monoclinic CsK₂AlO₃ [C2/m] was studied in ML-HSE06, where its electronic permittivity equals 2.72.
HfGa₂/CdS(0001) was studied in ML-r2SCAN, where its interface energy equals -0.05 J/m².